| formula | space group | method | magnitude of the hydrostatic piezoelectric coefficient d<sub>h</sub> [pC/N] |
|---|---|---|---|
| Hg(NbO3)2 | P21 | ML-r²SCAN+rVV10 and r²SCAN | 9.47 |
| tetragonal Zn<sub>2</sub>SiS<sub>4</sub> | I-42m | ML-r²SCAN+rVV10 and r²SCAN | 0.01 |
| CaBaCrSnO6 | Pc | ML-r²SCAN+U and HSE06 | 1.95 |
| Mg2BaZn2Se5 | Imm2 | ML-r²SCAN+rVV10 and r²SCAN | 0.93 |
| hexagonal BaIrSi<sub>3</sub>O<sub>9</sub> | P-6c2 | ML-r2SCAN | 0.00 |
| hexagonal Ba<sub>5</sub>SiPdS<sub>5</sub>O<sub>5</sub> | P-6m2 | ML-r2SCAN | 0.57 |
| monoclinic Pb(IO<sub>3</sub>)<sub>2</sub> | P2<sub>1</sub> | ML-r²SCAN+rVV10 and r²SCAN | 37.07 |
| monoclinic Ca<sub>4</sub>BiO(BO<sub>3</sub>)<sub>3</sub> | Cm | ML-r2SCAN | 4.51 |
| Ba(OH)F | P212121 | ML-r2SCAN | 0.00 |
| K2ZnSiO4 | Pc | ML-r2SCAN | 1.08 |
| monoclinic Te<sub>3</sub>MnO<sub>7</sub> | P2<sub>1</sub> | ML-r²SCAN+U and PBEsol+U | 17.36 |
| orthorhombic Na<sub>2</sub>GeOS<sub>2</sub> | Cmc2<sub>1</sub> | ML-r²SCAN and PBEsol+U | 2.76 |